ML estimates for materials that may not exist (not simulated directly).

Calculations on BaZn3In3Ge2 in P4/mmm, tetragonal with ML-r²SCAN yield an ε2 at 1 eV excluding the intraband (Drude) term of 46.6.